## anti-Ruddlesden-Popper Na4OI2(001)/B2 SmRh(110) stack, lattice match 2
ML-r2SCAN+rVV10 results
remark: this method failed a lab check
work per unit area to separate the interface into two free surfaces: 0.58 J/m²

## amorphous Ca0.8La0.2O1.1 on monolayer MoSe2
ML-r2SCAN with hybrid band edges results
remark: a learned potential made the glass; this method failed a lab check
electron barrier from the semiconductor into the insulator: 2.91 eV